crystal, space group, theory, plasma frequency ω_p [eV]
Mg4In3Mn, P4/mmm, ML-r²SCAN, 7.06
NiRh2Zn, P4/mmm, ML-r²SCAN, 5.51
Ni4AgIn, F-43m, ML-r²SCAN, 4.67
Au3As2Se4, C2/c, ML-r²SCAN, 2.24